Within ML-r2SCAN+rVV10 with HSE06 band edges, Pnma YScO3(100) on F-43m GaP(100), fit 2 is found to have a VBM of YScO3 relative to GaP of -2.96 eV.
RbSmSe2(10-14) (R-3m)/Si3Ge(112) (P-4m2) [diamond structure (110)] was studied in ML-r2SCAN+rVV10 with HSE06 band edges (remark: 4f levels left out), where its VBM of RbSmSe2 relative to Si3Ge equals -1.26 eV.